Estimates, from a fitted model

# ML-estimated mean atomic volume [Å³]; ML-estimated θ_D [K]; ML-estimated bulk modulus [GPa]; ML-estimated Young's modulus E [GPa]
AlTlCdO4 is 12.65, 340, 150, 123
MgCd3Te4S12 is 24.8, 210, 28.7, 39.3
DyFe2B2 [No. 139] is 11.84, 470, 120, 217
SmGeRh [No. 62] is 19.29, 290, 111, 129
Cs6Rb3Er2In3Cl24 is 32.3, 150, 15.5, 20.0
Ba2Mn3Te8 is 31.3, 170, 31.9, 41.3
Y6CoI10 is 36.3, 150, 21.5, 29.2
RbZrP is 29.7, 210, 31.0, 44.4
SrMnV2O7 is 13.37, 380, 66, 83
SrCo0.7Ru1.3P2 is 17.66, 340, 84, 141
Mg2CrGe4 is 17.88, 360, 76, 117
NaLaTe0.04Se1.96 is 28.1, 230, 37.1, 54
Ba2ScF7 [No. 14] is 15.24, 320, 57, 75
RbCeSiS4 is 26.1, 240, 30.3, 41.0
Tl2FeGeTe4 is 29.7, 140, 23.5, 28.4
NiH2HfCN4 is 10.36, 390, 91, 110
TmVInAu is 19.74, 220, 103, 113
ErZn2O5 is 11.95, 410, 143, 138
SmGeGa is 21.2, 340, 80, 120
Ba19In9As9 is 36.3, 170, 30.5, 42.9
Li4TiF8 is 10.12, 500, 45.8, 80
RbInS1.9Be0.1 is 29.0, 190, 26.0, 30.6
ZnH4C2BrN5 is 12.41, 260, 19.2, 23.8
Ba3Zn2P4H10O20 is 11.14, 360, 46.5, 63
NaCaAs is 25.0, 330, 40.9, 64
Pr4NiO7 is 13.84, 380, 144, 168
Na4Fe6Te3O24 [No. 167] is 11.51, 450, 94, 135
Fe5Co2Sn24P6 is 20.5, 280, 82, 114
HgWS4 is 23.3, 160, 26.3, 33.7
SrBMgNbO6 is 11.33, 520, 131, 177
YPdC is 16.18, 320, 138, 144
K2BaV2FeO8 is 15.26, 360, 63, 77